Estimated by a model fitted to DFT

Crystal & Space group & System & Functional & Remark & (−3/−4) charge transition level above the VBM [eV] \\
\hline
polar orthorhombic HfO2 & Pca2_1 & chromium-nitrogen pair (Cr_i–N_O) & ML-DFT-HSE06 & shallow levels aren't counted & 6.06 \\